{"formula": "(In0.5Al0.26Ga0.24)2O3 glass", "xc": "ML-r²SCAN+rVV10", "remark": "a learned potential made the glass", "density ρ [g/cm^3]": 5.64}